compound, functional, remark, formation energy relative to the pure elements [eV per atom]
non-crystalline In7Ge11Te67Se15 (at.%), ML-r²SCAN+rVV10, a learned potential made the glass, -0.02
amorphous Si34Hf33Al33 oxide, ML-r²SCAN+rVV10, a learned potential made the glass, -3.27
non-crystalline (Ga2O3)0.266(SnO2)0.532(WO3)0.203, ML-r²SCAN+rVV10, a learned potential made the glass, -1.92
"non-crystalline Hf12Ti10N6H72 (at.%, mass density 1.337 g cm⁻³)", ML-r²SCAN+rVV10, a learned potential made the glass, -0.54
non-crystalline Zr0.62Si0.31Al0.07O1.218N0.498, ML-r²SCAN+rVV10, a learned potential made the glass, -2.80
non-crystalline (Al2O3)0.316(SiO2)0.461(TiO2)0.118(BaO)0.105, ML-r²SCAN+rVV10, a learned potential made the glass, -3.14
non-crystalline As6Te74Se20 (at.%), ML-r²SCAN+rVV10, a learned potential made the glass, 0.11
non-crystalline Si25Te29Se18S28 (at.%), ML-r²SCAN+rVV10, a learned potential made the glass, -0.33